Estimates from a network trained on simulations (not first-principles results).

[ML-r2SCAN+rVV10] orthorhombic AlInN2(010) [wurtzite (10-10)]/fcc Pt(111) stack (remark: this method failed a lab check): work of separation = 2.84 J/m²
[ML-r2SCAN+rVV10] cubic CsH(100)/β-Mo2N(001) stack (remark: this method failed a lab check): work of separation = 1.05 J/m²
[ML-r2SCAN+rVV10] delafossite PtCoO2(01-12)/cubic Si(111) stack (remark: this method failed a lab check): work of separation = 2.69 J/m²
[ML-r2SCAN+rVV10] Fd-3m Pd13Te3(111) on C2/m Ga2O3(100) (remark: this method failed a lab check): work of separation = 0.94 J/m²
[ML-r2SCAN+rVV10] rock-salt ErAs(100)/hexagonal NbN(10-10) stack (remark: this method failed a lab check): work of separation = 1.07 J/m²
[ML-r2SCAN+rVV10] tetragonal WB(001)/hexagonal Zr5Si3(10-10) stack (remark: this method failed a lab check): work of separation = 4.45 J/m²
[ML-r2SCAN+rVV10] I41/amd YSi2(001) on Pbcm SrO(100) (remark: this method failed a lab check): work of separation = 0.93 J/m²
[ML-r2SCAN+rVV10] Cmce BaB2Se6(001) on C2/m In2Si2O7(110) (remark: this method failed a lab check): work of separation = 0.41 J/m²
[ML-r2SCAN+rVV10] orthorhombic GeS(001)/orthorhombic Sb2S3(100) stack (remark: this method failed a lab check): work of separation = 0.26 J/m²
[ML-r2SCAN+rVV10] cubic ScNiSb(110)/trigonal SiO2(01-11) stack (remark: this method failed a lab check): work of separation = 1.54 J/m²
[ML-r2SCAN+rVV10] monoclinic Y2GeO5(20-1)/cubic LaP(100) stack (remark: this method failed a lab check): work of separation = 0.91 J/m²
[ML-r2SCAN+rVV10] F-43m ZnSe(110) on F-43m CdTe(110) (remark: this method failed a lab check): work of separation = 0.23 J/m²
[ML-r2SCAN+rVV10] P63/mmc V2AlC(10-10) on R-3m RbDyO2(10-14) (remark: this method failed a lab check): work of separation = 0.89 J/m²
[ML-r2SCAN+rVV10] trigonal MgBr2(0001)/cubic Fe(100) stack (remark: this method failed a lab check): work of separation = 0.35 J/m²
[ML-r2SCAN+rVV10] cubic TiN(100)/orthorhombic InGaN2(110) [wurtzite (10-10)] stack (remark: this method failed a lab check): work of separation = 1.62 J/m²
[ML-r2SCAN+rVV10] Fd-3m MgCu2(100) on P42/nmc ZrO2(001), fit 2 (remark: this method failed a lab check): work of separation = 1.33 J/m²
[ML-r2SCAN+rVV10] tetragonal Sn(110)/cubic GeTe(110) stack (remark: this method failed a lab check): work of separation = 0.76 J/m²
[ML-r2SCAN+rVV10] Fm-3m Ni(100) on Fd-3m ZnGa2O4(100) (remark: this method failed a lab check): work of separation = 2.37 J/m²
[ML-r2SCAN+rVV10] hexagonal TaSi2(0001)/cubic Li2S(111) stack (remark: this method failed a lab check): work of separation = 0.74 J/m²
[ML-r2SCAN+rVV10] monoclinic Li3TaO4(001)/cubic SrS(100) stack (remark: this method failed a lab check): work of separation = 0.67 J/m²
[ML-r2SCAN+rVV10] rhombohedral AgInO2(01-12)/tetragonal CuGaS2(101) stack (remark: this method failed a lab check): work of separation = 0.88 J/m²
[ML-r2SCAN+rVV10] orthorhombic BaZnOS(010)/orthorhombic PdGe(011) stack (remark: this method failed a lab check): work of separation = 0.74 J/m²
[ML-r2SCAN+rVV10] P21/m Nb2Se3(10-1) on Fm-3m HoN(100) (remark: this method failed a lab check): work of separation = 0.66 J/m²
[ML-r2SCAN+rVV10] Pm-3m SrHg(110) on R-3m RbLaS2(10-14) (remark: this method failed a lab check): work of separation = 0.62 J/m²